Machine-learning estimates, not calculations

Al on Zn's site next to interstitial C in zinc-blende ZnS (F-43m) was studied in ML-hybrid DFT (HSE06), where its complex binding energy (positive = bound) for Fermi energy at the conduction band edge equals 1.6 eV.

Within estimated hybrid DFT (HSE06), N_i–Co_i in monoclinic HfO2 is found to have a complex binding energy (positive = bound) for (Co_i–N_i)′′′′ formed from Co_i′ + N_i′′′ of 0.11 eV.

Within ML-estimated hybrid DFT (HSE06), B on C's site next to Be on Si's site in 3C-SiC (F-43m) is found to have a complex binding energy (positive = bound) for (B_C–Be_Si)••• formed from B_C• + Be_Si× + 2 h⁺ of 2.69 eV.

Zn_Al–Ag_Al in wurtzite AlN (P63mc, hexagonal) was studied in ML-predicted hybrid DFT (HSE06), where its complex binding energy (positive = bound) for Fermi energy at mid-gap equals -0.82 eV.

Within surrogate hybrid DFT (HSE06), O_i–F_As in zinc-blende GaAs is found to have a complex binding energy (positive = bound) for (F_As–O_i)•• formed from F_As•• + O_i× of 0.74 eV.

W_Mo–Si_Mo in 2H-MoS2 was studied in ML-predicted hybrid DFT (HSE06), where its complex binding energy (positive = bound) for (Si_Mo–W_Mo)′ formed from Si_Mo′ + W_Mo× equals -0.11 eV.

Nb_Si–Br_O in α-quartz SiO2 (P3221, trigonal) was studied in estimated hybrid DFT (HSE06), where its complex binding energy (positive = bound) for (Br_O–Nb_Si)′ formed from Br_O′ + Nb_Si× equals 1.42 eV.

Within estimated hybrid DFT (HSE06), Fe_i–Cl_O in zincite (ZnO) is found to have a complex binding energy (positive = bound) for neutral pair from neutral constituents of -0.14 eV.

Mg on Zr's site next to Nb on Zr's site in monoclinic ZrO2 (P21/c) was studied in ML-predicted hybrid DFT (HSE06), where its complex binding energy (positive = bound) for Fermi level at the host's own trapped hole's level equals -0.03 eV.

A vacancy of O next to interstitial Ni in beta-Ga2O3 (C2/m) was studied in estimated hybrid DFT (HSE06), where its complex binding energy (positive = bound) for (V_O–Ni_i)× formed from V_O× + Ni_i× equals 0.63 eV.

Sr_Zr–Ca_Hf in ordered Hf0.5Zr0.5O2 (Pc, monoclinic) (an ordered alloy) was studied in surrogate hybrid DFT (HSE06), where its complex binding energy (positive = bound) for (Ca_Hf–Sr_Zr)′′′′ formed from Ca_Hf′′ + Sr_Zr′′ equals -0.55 eV.

Within ML-estimated hybrid DFT (HSE06), F_i–Si_Cu in Cu2O (Pn-3m, cubic) is found to have a complex binding energy (positive = bound) for Fermi energy at the conduction band edge of 0.21 eV.

Within ML-estimated hybrid DFT (HSE06), C_i–Zn_Sn in rutile SnO2 (P42/mnm, tetragonal) is found to have a complex binding energy (positive = bound) for neutral pair from neutral constituents of 6.03 eV.

Cl_i–P_Ge in α-quartz GeO2 was studied in surrogate hybrid DFT (HSE06), where its complex binding energy (positive = bound) for (P_Ge–Cl_i)• formed from P_Ge• + Cl_i× equals 0.39 eV.

Within ML-hybrid DFT (HSE06), a complex of a vanadium interstitial defect and Sn at the Si position in beta-Si3N4 is found to have a complex binding energy (positive = bound) for (Sn_Si–vanadium_i)′ formed from Sn_Si′′ + vanadium_i• of 2.49 eV.

Cr_i–Ti_Ge in diamond-cubic Ge was studied in surrogate hybrid DFT (HSE06), where its complex binding energy (positive = bound) for (Ti_Ge–Cr_i)•• formed from Ti_Ge× + Cr_i•• equals 0.41 eV.

Within estimated hybrid DFT (HSE06), N on O's site next to interstitial Cu in Si2N2O (Cmc21) is found to have a complex binding energy (positive = bound) for neutral pair from neutral constituents of 4.54 eV.

H_i–W_Y in cubic Y2O3 (Ia-3, cubic) was studied in ML-estimated hybrid DFT (HSE06), where its complex binding energy (positive = bound) for (W_Y–H_i)••• formed from W_Y•• + H_i• equals -0.17 eV.

Within surrogate hybrid DFT (HSE06), Sr_Ge–In_Ge in zinc-blende Si0.5Ge0.5 (an ordered alloy) is found to have a complex binding energy (positive = bound) for Fermi energy at the valence band edge of 0.68 eV.

Fe_i–Zn_Si in diamond cubic Si (Fd-3m, cubic) was studied in ML-predicted hybrid DFT (HSE06), where its complex binding energy (positive = bound) for neutral pair from neutral constituents equals 1.72 eV.

Ga on In's site next to Li on In's site in bixbyite In2O3 (Ia-3) was studied in ML-predicted hybrid DFT (HSE06), where its complex binding energy (positive = bound) for neutral pair from neutral constituents equals 0.33 eV.

I on O's site next to Mg on Sc's site in cubic Sc2O3 (Ia-3) was studied in estimated hybrid DFT (HSE06), where its complex binding energy (positive = bound) for neutral pair from neutral constituents equals 5.57 eV.

Within surrogate hybrid DFT (HSE06), W_Ga–As_N in hexagonal GaN is found to have a complex binding energy (positive = bound) for (As_N–W_Ga)•• formed from As_N× + W_Ga•• of 0.43 eV.

Within ML-predicted hybrid DFT (HSE06), Mo_Al–C_Al in alpha-Al2O3 is found to have a complex binding energy (positive = bound) for (C_Al–Mo_Al)′′′′ formed from C_Al′′′ + Mo_Al′ of 1.89 eV.